Neural-network predictions for materials that may not exist (not first-principles results).

crystal, symmetry, functional, elastic constant C33 [GPa]
In6Si3SnPd4, Pmc2_1, ML-r2SCAN, 129
Cu2PtCoY, P4/nmm, ML-r2SCAN, 185
NPt5, P6/mmm, ML-r2SCAN, 362
Y6Mg5As, Cmmm, ML-r2SCAN, 67
Ti2Ru3Sn, Cmmm, ML-r2SCAN, 381
Ba3Mg3Ti3Zn4Sn9, R3m, ML-r2SCAN, 100
Zn6Zr14Hf7Ca9, R-3m, ML-r2SCAN, 91
Ru2Ba3, R-3, ML-r2SCAN, 35
DyLu3Co8Si6Sn2, P4/mmm, ML-r2SCAN, 193
Sn3RhAu2Al3, P-62m, ML-r2SCAN, 138
NiMg2Sb2O8, C2/c, ML-r2SCAN+U, 282
AgBa4, P321, ML-r2SCAN, 21
V2NiBaO8, P-3m1, ML-r2SCAN+U, 100
Pb6ScAs7, R-3, ML-r2SCAN, 62
SnZn3Y4, Pmm2, ML-r2SCAN, 116
Ta3Ga2Se6, R32, ML-r2SCAN, 39